{"compound": "tetragonal AgAlS2", "space_group": "I-42d", "system": "P_S", "method": "ML-r2SCAN+rVV10, against HSE06's band edges", "deepest defect transition level, from the nearer of the VBM and CBM [eV]": 1.43}
{"compound": "tetragonal GdCrO4", "space_group": "I4_122", "method": "ML-r2SCAN+U shifted to the HSE06 gap", "limiting efficiency of a 0.5-micrometre-thick solar cell based on the direct absorption spectrum [%]": 10.8}
{"compound": "Rh4Zn2InSn", "space_group": "P4/mmm", "method": "ML-r2SCAN", "reflectivity (650 nm) [%]": 52.1}
{"compound": "tetragonal ScSF", "space_group": "P4/nmm", "system": "(001) face", "method": "ML-r2SCAN", "direction-averaged surface stress (tensile positive) [N/m]": 3.07}
{"compound": "triclinic Li2PdCr2O8", "space_group": "P-1", "method": "ML-r2SCAN", "ΔE to next CB [eV]": 0.20}
{"compound": "rhombohedral CuUTe3", "space_group": "R3c", "method": "ML-r2SCAN+U", "mass-specific isochoric heat capacity at 298 K [J/g·K]": 0.181}
{"compound": "CsAsH2", "space_group": "Pmmn", "method": "ML-r2SCAN+rVV10", "E [GPa]": 13.9}
{"compound": "orthorhombic Sr3Sc3Pt2", "space_group": "Cmcm", "method": "ML-r2SCAN", "RMS Fermi velocity [×10⁵ m/s]": 2.25}
{"compound": "Nb2Zn3Cd3Sb2O16", "space_group": "C2/c", "method": "ML-r2SCAN", "highest zone-center longitudinal optical phonon frequency [cm^-1]": 802}
{"compound": "monoclinic Ca7Cu5Ni8Sn", "space_group": "C2/m", "method": "ML-r2SCAN", "real part of the relative permittivity at 633 nm": -4.7}
{"compound": "tetragonal W2Mn5AlB2", "space_group": "P4/mbm", "method": "ML-r2SCAN", "D(E_F) with spin-orbit interaction [per eV per atom]": 0.534}
{"compound": "trigonal NiSbAsO6", "space_group": "P312", "method": "ML-r2SCAN", "universal anisotropy factor A_U": 0.54}
{"compound": "monoclinic PbVO4Br", "space_group": "C2/m", "method": "ML-r2SCAN+rVV10 shifted to the HSE06 gap", "static index of refraction (electronic only)": 2.22}
{"compound": "trigonal Al2TiSe4", "space_group": "P-3m1", "method": "ML-r2SCAN+rVV10", "RMS Fermi velocity [×10⁵ m/s]": 1.68}
{"compound": "Cu2SO5", "space_group": "C2/m", "method": "ML-r2SCAN", "Debye temperature θ_D from the average phonon frequency [K]": 847}
{"compound": "CsVSn2S7", "space_group": "C2", "method": "ML-r2SCAN", "shear wave velocity [km s⁻¹]": 1.77}
{"compound": "LaNbO4", "space_group": "C2/c", "method": "ML-r2SCAN", "sum of infrared (IR) band intensities [km/mol]": 6730}
{"compound": "monoclinic GaCu5", "space_group": "Cm", "method": "ML-r2SCAN", "E_coh with spin-orbit coupling [eV per atom]": 3.76}
{"compound": "Ca2AuV5", "space_group": "I4/mmm", "method": "ML-r2SCAN", "wavelength of the reflectance dip [nm]": 481}
{"compound": "Fe11SbPt2O19", "space_group": "P2", "method": "ML-r2SCAN+U", "energy width of the spin-wave spectrum [meV]": 125}
{"compound": "tetragonal GeF4", "space_group": "I4_1/amd", "system": "(101) face, from the bulk band edges", "method": "ML-r2SCAN", "E_vac − E_CBM [eV]": 5.49}
{"compound": "orthorhombic Sc3V8", "space_group": "Immm", "method": "ML-r2SCAN", "C13 [GPa]": 67}
{"compound": "monoclinic PdGa3As2", "space_group": "C2/m", "method": "ML-r2SCAN", "C12 [GPa]": 54}
{"compound": "triclinic Mg10Ge10As5P9N6", "space_group": "P1", "system": "at 300 K", "method": "ML-r2SCAN", "LTC along the c-axis [W/m·K]": 12.8}